Q: What does ML-r2SCAN give for Sc2NTe in R-3m?
A: The reflectance (633 nm) is 35 %.